Machine-learning estimates, not calculations

crystal, theory, work of separation [J/m2]
tetragonal CoPt(100)/B2 TiRe(111) junction, ML-predicted r²SCAN+rVV10, 5.61
trigonal SiO2(01-11)/rhombohedral RbLuO2(10-14) junction, ML-predicted r²SCAN+rVV10, 0.99